According to ML-r²SCAN, Pd2Zn3 (space group P4/m) has a universal elastic anisotropy index of 1.67.

According to ML-r²SCAN, CuAg (space group Pm-3m, no. 221) has a universal elastic anisotropy index of 6.4.

At the ML-r²SCAN level, Cs3V5O14 (space group P31m, no. 157) shows a universal elastic anisotropy index of 2.44.

According to ML-r²SCAN, TaZr4TiSi4 (space group P4/m) has a universal elastic anisotropy index of 0.235.

According to ML-r²SCAN, Y2Au3Ga4Al (space group P-4m2, no. 115) has a universal elastic anisotropy index of 0.29.

At the ML-r²SCAN level, BaRhZn3 (space group Imma, no. 74) shows a universal elastic anisotropy index of 2.47.

According to ML-r²SCAN, Ca2Sb2O5 (space group P21/c, no. 14) has a universal elastic anisotropy index of 1.31.

According to ML-r²SCAN, Mg2AgPt4Zn (space group P4/mmm, no. 123) has a universal elastic anisotropy index of 1.13.

At the ML-r2SCAN+rVV10 level, La3GeBi (space group Cmcm, no. 63) shows a universal elastic anisotropy index of 0.49.

According to ML-r²SCAN, La2PdAl (space group P4/mmm, no. 123) has a universal elastic anisotropy index of 0.65.

At the ML-r²SCAN level, Co4Nb3Ru (space group P4/mmm) shows a universal elastic anisotropy index of 0.38.

At the ML-r²SCAN level, Sc2PtCu (space group P4/mmm, no. 123) shows a universal elastic anisotropy index of 0.127.

At the ML-r²SCAN level, CaTi3Al2 (space group Pmma) shows a universal elastic anisotropy index of 0.85.

At the ML-r²SCAN level, BaMg2Ag4 (space group I4/mmm, no. 139) shows a universal elastic anisotropy index of 0.46.

According to ML-r²SCAN, LaCuAuCo2 (space group I-4m2, no. 119) has a universal elastic anisotropy index of 0.60.

According to ML-r2SCAN+rVV10, LaCo2As3 (space group Cmcm, no. 63) has a universal elastic anisotropy index of 0.46.

At the ML-r²SCAN level, Tm2NiSn6 (space group Cmmm, no. 65) shows a universal elastic anisotropy index of 0.182.

According to ML-r²SCAN, Mg4AlGa (space group F-43m) has a universal elastic anisotropy index of 0.152.

According to ML-r²SCAN, langasite-type BNGS has a universal elastic anisotropy index of 0.147.

According to ML-r2SCAN+rVV10, C10H8Ti2O (space group P-1) has a universal elastic anisotropy index of 3.3.

According to ML-r²SCAN, SrNiCo4Se8 (space group F-43m, no. 216) has a universal elastic anisotropy index of 0.31.

According to ML-r²SCAN, AgSeS (space group P4mm) has a universal elastic anisotropy index of 1.54.

According to ML-r2SCAN+rVV10, C12H8O4Pb (space group C2/c, no. 15) has a universal elastic anisotropy index of 3.8.

According to ML-r²SCAN, Mn8Nb7CrB8 (space group R3) has a universal elastic anisotropy index of 0.086.

According to ML-r²SCAN, Ti3Ir2Ga3 (space group P-62m) has a universal elastic anisotropy index of 0.105.

According to ML-r²SCAN, ordered Ca0.5Sr0.5Ni2In (space group Pmm2, no. 25) has a universal elastic anisotropy index of 0.86.

At the ML-r2SCAN+rVV10 level, Ho3NbTe8 (space group R-3m, no. 166) shows a universal elastic anisotropy index of 3.8.

According to ML-r²SCAN, Tb2Mo2Al (space group Immm, no. 71) has a universal elastic anisotropy index of 0.37.

At the ML-r2SCAN+U level, BeCrV(As2O7)2 (space group P1, no. 1) shows a universal elastic anisotropy index of 0.81.

At the ML-r²SCAN level, BaCaLaSbO6 (space group Pc, no. 7) shows a universal elastic anisotropy index of 0.140.

According to ML-r2SCAN+rVV10, Y3BiSe2 (space group Immm, no. 71) has a universal elastic anisotropy index of 2.10.

According to ML-r²SCAN, SrNiZr2N4 (space group Cmcm) has a universal elastic anisotropy index of 0.282.